| Formula | Symmetry | Method | Remark | Result |
|---|---|---|---|---|
| amorphous Ag24Sn13Te63 | - | ML-r²SCAN with HSE06's shift | a learned potential made the glass; this method failed a lab check | estimated Tauc optical gap 0.34 eV |
| YbMo3Br4Cl3 | #156 | ML-r²SCAN+rVV10 | - | shear modulus 7.9 GPa |
| HfTi2O6 | C2/c | ML-HSE06 | - | estimated band-gap energy 4.68 eV |
| amorphous S40Sb26Si34 | - | ML-r²SCAN+D3 | a learned potential made the glass | estimated energy gap excluding band tails 1.70 eV |